# Surrogate-model predictions for known or invented materials

When orthorhombic GeSn$_2$O$_4$ [Pna2$_1$] is calculated with ML-r2SCAN, the electronic permittivity is 4.74.
We ran ML-r²SCAN+rVV10 on the (010) facet of monoclinic CdCu$_2$GeSSe$_3$ [Cm] and found that its surface energy is 0.68 J/m².